compound, symmetry, system, functional, remark, result
ZrRh₃/aluminum antimonide (110), -, -, ML-r2SCAN with HSE06 band edges, this method failed a lab check, n-type SBH 0.97 eV
triclinic SrTeSe₂(0 0 1), No. 1, from the bulk band edges, ML-r2SCAN+rVV10, -, ionisation energy 5.05 eV
"amorphous hafnium oxide with a crystalline Pt₃Ru overlayer, with 2 O/nm² at the interface", -, -, ML-r²SCAN, a learned potential made the glass, unrelaxed work of separation 1.83 J/m²
"yttrium scandate/lead metastannate heterojunction, pseudomorphic on KTaO₃(001)", -, -, an ML model of a dielectric-dependent hybrid+SOC, this method failed a lab check, valence band lineup (YScO₃ measured from PbSnO₃) -0.52 eV
Sc3BO3N2, Pnma, at 300 K, ML-r²SCAN, -, lattice contribution to thermal conductivity in the isotopically pure limit 9.3 W/m·K
triclinic Ba₃Fe₄O₉, No. 2, "neutral vacant O site, O-rich", ML-HSE06, -, formation enthalpy 3.64 eV
Ag(001) on CaWO4(112) (scheelite structure), -, -, ML-r2SCAN+rVV10, this method failed a lab check, W_sep 0.55 J/m²
orthorhombic TiMn₃Ge₂N(5 1 0), No. 20, -, ML-r²SCAN, -, electron work function 4.19 eV
tetragonal Mg₂BMo, No. 139, -, ML-r²SCAN, -, E_f -0.03 eV atom⁻¹
orthorhombic SrSiPd, No. 62, "Si_Sr + Sr_Si antisite pair, charge: 0", ML-r²SCAN, -, formation energy of a close antisite pair 3.37 eV
ZnInVO4F2, Pna21, -, ML-HSE06, -, estimated VBM–CBM gap 4.35 eV
monoclinic SrYF₅, No. 15, S atom occupying a F lattice site, ML-HSE06, further charges may be stable, donor level (1+/0) above Ev 3.85 eV
orthorhombic TaZnCu₃SnTe₃S₃, No. 31, -, ML-r²SCAN, without LO-TO splitting, highest optical phonon frequency at Γ 388 cm^-1
monoclinic NaY₅W₁₂O₃₂, No. 10, -, ML-r²SCAN, -, electron band mass 6.6 m0
Hg solute in Co at 500 K, -, -, ML-r²SCAN, -, Gibbs free energy of grain boundary segregation -0.72 eV
Ag₃Sn/cadmium sulfide (10-10), -, -, ML-r2SCAN with HSE06 band edges, this method failed a lab check, n-type SBH 0.34 eV